{"formula": "β-Co", "case": "Bi at infinite dilution", "xc": "ML-DFT-r2SCAN", "dissolution energy from the elemental solute [eV]": 2.52}
{"formula": "Bi(0001) on BaF2(111) (fluorite structure)", "xc": "ML-r2SCAN+rVV10", "remark": "this method failed a lab check", "work of separation W_sep [J/m²]": 0.21}
{"formula": "(010) SiO2 surface", "sg": "Pbca", "case": "from the bulk band edges", "xc": "ML-DFT-HSE06", "VBM depth below vacuum [eV]": 10.39}
{"formula": "(102) Ca4SiTe2 surface", "sg": "I-42d", "xc": "ML-DFT-r2SCAN", "surface energy σ [J/m²]": 0.61}